- P4/nmm PbClF(001) on I4mm Pb2ZrTiO6(110) [perovskite (100)]: ML-r2SCAN+rVV10 with HSE06 band edges VBM of PbClF relative to Pb2ZrTiO6 -2.42 eV
- C2/m Ga2O3 (100)/F-43m NbRuSb (110) junction: ML-r2SCAN+rVV10 with HSE06 band edges VBM of Ga2O3 relative to NbRuSb -3.37 eV
- Fdd2 Ag2O3 (110)/Pnma MoO3 (100) junction: ML-r2SCAN+rVV10 with HSE06 band edges VBM of Ag2O3 relative to MoO3 1.22 eV
- Fm-3m MgO (100)/R-3m Ba3V2O8 (0001) junction: ML-r2SCAN+rVV10 with HSE06 band edges VBM of MgO relative to Ba3V2O8 1.13 eV
- Ibam SiSe2 (110)/Pm-3m KZnF3 (100) junction: ML-r2SCAN+rVV10 with HSE06 band edges VBM of SiSe2 relative to KZnF3 1.22 eV
- Fd-3m Si (100)/P21/c TaON (100) junction: ML-r2SCAN+rVV10 with HSE06 band edges VBM of Si relative to TaON 2.38 eV
- Fd-3m Si(100) on I4/mmm Ca4P2O(001): ML-r2SCAN+rVV10 with HSE06 band edges VBM of Si relative to Ca4P2O 0.97 eV
- P-3m1 MgCl2 (0001)/P63/mmc LaSeF (10-12) junction, lattice match 2: ML-r2SCAN+rVV10 with HSE06 band edges VBM of MgCl2 relative to LaSeF -4.10 eV